Surrogate-model predictions

HfZrO4 in Pc, Zr vacancy in the first coordination shell of the Zr vacancy, an ordered alloy | ML-HSE06 | binding energy (positive if they attract) (v_Zr(-1) + v_Zr(0) → v_Zr–v_Zr(-1)): 1.46 eV
β-Ga2O3, complex of N at an O site and interstitial Cu | estimated HSE06 | energy released by the reaction N_O(+2) + Cu_i(+2) → N_O–Cu_i(+4): -1.13 eV
tetragonal SnO, Cd_Sn-Ga_Sn pair | estimated HSE06 | fixed-charge binding energy for Cd_Sn(0) + Ga_Sn(-1) → Cd_Sn–Ga_Sn(-1): 0.23 eV
m-HfO2, Be occupying one Hf site in the first coordination shell of an interstitial H atom | ML-predicted HSE06 | pair binding energy at total charge -1: 1.56 eV